Properties predicted by machine learning for possibly hypothetical materials (not simulated directly).

When a-Al5As5Sb16S74 is calculated with ML-r2SCAN+D3 (remark: a learned potential made the glass), the predicted electronic band gap ignoring tail states is 1.6 eV.
We ran ML-DFT (r2SCAN) on the SiGe(100)–InBi interface and found that its interfacial energy is 0.6 J m-2.